Neural-network predictions for real and hypothetical materials

ML-DD-RSH-CAM gives Sb on Se's site in Sr2GaAlSe5 [Cmc21] (remark: further charges may be stable) a (0/−) thermodynamic transition level above the valence band edge of 1.64 eV.
ML-DFT-HSE06 predicts that the point defect W_Si in SiC [P3m1] (remark: further charges may be stable) has a (0/−) thermodynamic transition level above the valence band edge of 2.75 eV.
ML-r2SCAN with HSE06 band edges predicts that the point defect Sn_P in K3GdMg3Sn3P8 [I-42d] (remark: further charges may be stable) has a (0/−) thermodynamic transition level above the valence band edge of 1.00 eV.
ML-r2SCAN+rVV10 with HSE06 band edges predicts that the point defect N_Se in Mo3Se4S2 [P3m1] (remark: further charges may be stable) has a (0/−) thermodynamic transition level above the valence band edge of 0.30 eV.
ML-r2SCAN with HSE06 band edges gives the point defect v_F in F [R-3m] (remark: further charges may be stable) a (0/−) thermodynamic transition level above the valence band edge of 4.07 eV.
ML-r2SCAN+rVV10 with HSE06 band edges gives Ga on P's site in Ga2AsP [P21/m] (remark: further charges may be stable) a (0/−) thermodynamic transition level above the valence band edge of 0.42 eV.
ML-DFT-HSE06 predicts that the point defect v_Hg in Ag12HgS6 [R-3] (remark: further charges may be stable) has a (0/−) thermodynamic transition level above the valence band edge of 0.19 eV.
ML-DFT-HSE06 predicts that the point defect F_O in Sr4Nb2O9 [P63/m] (remark: further charges may be stable) has a (0/−) thermodynamic transition level above the valence band edge of 4.58 eV.
ML-DFT-HSE06 gives interstitial H in CuAlO2 [P63/mmc] (remark: further charges may be stable) a (0/−) thermodynamic transition level above the valence band edge of 2.38 eV.
ML-DD-RSH-CAM gives Cl on S's site in La2CuS4 [P21/c] (remark: further charges may be stable) a (0/−) thermodynamic transition level above the valence band edge of 2.73 eV.
ML-DFT-HSE06 predicts that the point defect Al_Mg in Mg6SeS5 [C2/m] (remark: further charges may be stable) has a (0/−) thermodynamic transition level above the valence band edge of 3.33 eV.
ML-r2SCAN with HSE06 band edges gives the point defect Fe_Hf in HfF4 [P21/c] (remark: further charges may be stable) a (0/−) thermodynamic transition level above the valence band edge of 2.61 eV.
ML-DFT-HSE06 predicts that the point defect Ga_Sn in ordered AgSn0.5Ge0.5S2 [Pmn21] (remark: further charges may be stable) has a (0/−) thermodynamic transition level above the valence band edge of 0.98 eV.
ML-DFT-HSE06 predicts that the point defect v_Be in La3BeSbS7 [P63] (remark: further charges may be stable) has a (0/−) thermodynamic transition level above the valence band edge of 0.56 eV.
ML-r2SCAN with HSE06 band edges gives Mg on Al's site in CdAl4As4Se [R3m] (remark: further charges may be stable) a (0/−) thermodynamic transition level above the valence band edge of 0.15 eV.
ML-r2SCAN+rVV10 with HSE06 band edges gives Mn on Ga's site in GaSb [F-43m] (remark: further charges may be stable) a (0/−) thermodynamic transition level above the valence band edge of 0.08 eV.
ML-r2SCAN+rVV10 with HSE06 band edges gives the point defect I_Te in Zn3TeSe2 [Cc] (remark: further charges may be stable) a (0/−) thermodynamic transition level above the valence band edge of 2.40 eV.
ML-r2SCAN+rVV10 with HSE06 band edges gives the point defect P_S in SiSeS [Cmmm] (remark: further charges may be stable) a (0/−) thermodynamic transition level above the valence band edge of 1.71 eV.
ML-r2SCAN with HSE06 band edges gives the point defect Ge_N in ordered In0.25Al0.75N [P3m1] (remark: further charges may be stable) a (0/−) thermodynamic transition level above the valence band edge of 2.04 eV.
ML-r2SCAN+rVV10 with HSE06 band edges gives the point defect As_Se in BaYAgSe3 [Cmcm] (remark: further charges may be stable) a (0/−) thermodynamic transition level above the valence band edge of 0.45 eV.
ML-DFT-HSE06 gives the point defect v_Se in Cu3NbSe2O2 [Cmm2] (remark: further charges may be stable) a (0/−) thermodynamic transition level above the valence band edge of 1.99 eV.
ML-r2SCAN+rVV10 with HSE06 band edges predicts that N on Te's site in Ag2GaFeTe4 [I-4] (remark: further charges may be stable) has a (0/−) thermodynamic transition level above the valence band edge of 0.06 eV.
ML-DFT-HSE06 predicts that the point defect N_Se in ordered GeTe0.5Se0.5 [R3m] (remark: further charges may be stable) has a (0/−) thermodynamic transition level above the valence band edge of 0.01 eV.
ML-DD-RSH-CAM predicts that the point defect v_F in Bi5GaF6 [R32] (remark: further charges may be stable) has a (0/−) thermodynamic transition level above the valence band edge of 1.28 eV.
ML-r2SCAN with HSE06 band edges gives Cr on Zn's site in ZnCO3 [R-3c] (remark: further charges may be stable) a (0/−) thermodynamic transition level above the valence band edge of 5.31 eV.
ML-DFT-HSE06 gives the point defect Sb_Ge in Nb2MgGeSe4 [Pmn21] (remark: further charges may be stable) a (0/−) thermodynamic transition level above the valence band edge of 0.80 eV.
ML-DD-RSH-CAM predicts that Mg on In's site in In2Ti2O7 [C2/m] (remark: further charges may be stable) has a (0/−) thermodynamic transition level above the valence band edge of 2.01 eV.
ML-r2SCAN with HSE06 band edges gives Mg on Y's site in YBO2Se [Cmc21] (remark: further charges may be stable) a (0/−) thermodynamic transition level above the valence band edge of 0.76 eV.
ML-DFT-HSE06 predicts that the point defect Al_Ge in HfGeO4 [F-43m] (remark: further charges may be stable) has a (0/−) thermodynamic transition level above the valence band edge of 1.20 eV.
ML-DFT-HSE06 gives the point defect Ni_Mg in Mg2ZnO3 [Cmc21] (remark: further charges may be stable) a (0/−) thermodynamic transition level above the valence band edge of 4.23 eV.
ML-DFT-HSE06 predicts that the point defect P_Ge in CuInGeSe4 [I-4] (remark: further charges may be stable) has a (0/−) thermodynamic transition level above the valence band edge of 1.45 eV.
ML-r2SCAN with HSE06 band edges gives interstitial N in BaGeN2 [Cmce] (remark: further charges may be stable) a (0/−) thermodynamic transition level above the valence band edge of 1.88 eV.